Surrogate-model predictions for possibly hypothetical materials (not simulated directly)

* MgLa/cadmium selenide (0001): ML-r2SCAN with HSE06 band edges (remark: this method failed a lab check) electron barrier -0.56 eV
* ML platinum diselenide/titanium ditelluride interface: ML-r2SCAN+rVV10 with HSE06 band edges (remark: this method failed a lab check) electron barrier 0.89 eV
* Ga3P2Se (C2/m): ML-r²SCAN formation energy -0.49 eV per atom
* Sc (P63/mmc), dilute Co solute: ML-r²SCAN heat of solution from its element 0.56 eV
* Rb2Y2US6 (C2/m): ML-r2SCAN+rVV10 hole mass 20.7 m_e
* Br2ErH (P6_3/mmc): ML-r2SCAN+rVV10 mean lattice thermal conductivity with one isotope of each element at 300 K by the Boltzmann equation in r2SCAN 10.8 W/(m K)
* SrSc4Pt5 (R-3m): ML-r2SCAN+rVV10 estimated band gap 0.00 eV
* Hg0.1875Cd0.8125Se–cadmium selenide heterointerface (substrate: Cd0.75Mg0.25Se(110)): ML-HSE06 with spin–orbit coupling (remark: this method failed a lab check) electron barrier from the first layer into the second 0.24 eV